In HgTmCuSe3 the ML-estimated direct bandgap is 1.7 electron-volts at room temperature.